Predictions of a model fitted to DFT:

Formula; Symmetry; System; Functional; Heat of solution from its element [eV]
Pd; Fm-3m; dilute Ba solute; ML-r2SCAN; 0.56
Rh; Fm-3m; dilute Te solute; ML-r2SCAN; 0.37